Neural-network predictions for known or invented materials (not calculations):

According to ML-r²SCAN, a CrY7La8Se24(11-1) slab (P-1, triclinic) has a γ_surf of 0.58 J/m^2.
According to ML-r²SCAN, the (211) surface of W3Ti (Fm-3m) has a γ_surf of 3.33 J/m^2.